BaYCuTe2S (Cmcm, orthorhombic)
functional: ML-HSE06 hybrid DFT
ε_inf: 7.24

RaNb2V2O11 (R-3m, rhombohedral)
functional: ML-HSE06 hybrid DFT
ε_inf: 4.14

CoTaNbO6 (P42nm)
functional: ML-r²SCAN+U
ε_inf: 5.57

Na2MgS2 (I4/mmm, tetragonal)
functional: ML-HSE06 hybrid DFT
ε_inf: 3.47

Zn12SnGe5O24 (P1, triclinic)
functional: ML-r2SCAN meta-GGA
ε∞ (r2SCAN): 3.56

NaLiNiSe2 (Cmc21, orthorhombic)
functional: ML-r2SCAN meta-GGA
ε∞ (r2SCAN): 7.16

Bi2OS2 (R3m, rhombohedral)
functional: ML-HSE06 hybrid DFT
ε_inf: 10.1

LiScSn2O6 (R-3, rhombohedral)
functional: ML-PBE0
ε_inf: 3.47

C8H4F4N2O4 (P-1, triclinic)
functional: ML-HSE06 hybrid DFT
ε_inf: 2.60

Hf2In2O7 (Fd-3m)
functional: ML-HSE06 hybrid DFT
ε_inf: 4.38

Ti2Si3Ge5B5O25 (C2/c)
functional: ML-HSE06 hybrid DFT
ε_inf: 3.11

YAuO3 (Pnma)
functional: ML-HSE06 hybrid DFT
ε_inf: 5.04

CsI3O8 (P-4, tetragonal)
functional: ML-r2SCAN meta-GGA
ε_inf: 3.58

chalcopyrite MgSiSb2
functional: ML-r2SCAN meta-GGA
ε∞ (r2SCAN): 10.9

Bi2SiO5 (C2/c, monoclinic)
functional: ML-r2SCAN meta-GGA
ε_inf: 4.56

CaNiAs4O12 (R3)
functional: ML-r²SCAN+U and HSE06
ε_inf: 3.42

RbCd2(BO3)Cl2 (R32, rhombohedral)
functional: ML-HSE06 hybrid DFT
ε_inf: 2.54

FrBiSe2 (R-3m, rhombohedral)
functional: ML-r2SCAN meta-GGA
ε∞ (r2SCAN): 8.5

GaOF (R-3m, rhombohedral)
functional: ML-r²SCAN and HSE06
ε_inf: 2.79

RbAg6TeAsSe4 (Pmm2, orthorhombic)
functional: ML-r2SCAN meta-GGA
ε∞ (r2SCAN): 9.2

Bi2Sc4O9 (P1, triclinic)
functional: ML-HSE06 hybrid DFT
ε_inf: 4.39

HgBe3Te4 (I-42m, tetragonal)
functional: ML-r2SCAN meta-GGA
ε∞ (r2SCAN): 8.1

NaS2 (I-42d)
functional: ML-r2SCAN meta-GGA
ε_inf: 3.92

Rb4HgF6 (R-3c)
functional: ML-r2SCAN meta-GGA
ε∞ (r2SCAN): 2.21

Ca2V2O7 (C2/m, monoclinic)
functional: ML-HSE06 hybrid DFT
ε_inf: 3.37

ZnInF4 (P1, triclinic)
functional: ML-r²SCANh
ε_inf: 2.81

ordered Ga1.5Al0.5Cl3 (Cmc21, orthorhombic)
functional: ML-HSE06 hybrid DFT
ε_inf: 3.69

SrIn2GeO6 (Cmmm, orthorhombic)
functional: ML-HSE06 hybrid DFT
ε_inf: 3.79

RbIO2Te2 (Pca21, orthorhombic)
functional: ML-r2SCAN meta-GGA
ε_inf: 4.97

ScGa2N3 (Cmc21)
functional: ML-r2SCAN meta-GGA
ε∞ (r2SCAN): 5.89

CsSrCl3 (Pm-3m)
functional: ML-HSE06 hybrid DFT
ε_inf: 2.49

MgF2 (Fm-3m, cubic)
functional: ML-r2SCAN meta-GGA
ε∞ (r2SCAN): 2.03